Estimated by a model fitted to DFT

* InGaZnO4 (space group P2/m), Ca on Zn's site next to Nb on Zn's site, an ordered alloy: estimated HSE06 (remark: shallow levels aren't counted) transition level above valence band (+3/+2) 2.17 eV
* 3C-SiC, complex of substitutional Ag on the C sublattice and a P atom occupying a Si site: estimated HSE06 (remark: shallow levels aren't counted) transition level above valence band (0/-1) 1.31 eV
* sinoite (Si2N2O), Al replacing a Si atom paired with an extra, interstitial K atom: ML-predicted HSE06 (remark: shallow levels aren't counted) (+1/0) level measured from the valence band maximum 0.24 eV
* hexagonal BN, N on B's site next to a vacancy of B: ML-HSE06 (remark: shallow levels aren't counted) -2/-3 charge-state transition energy above the VBM 5.26 eV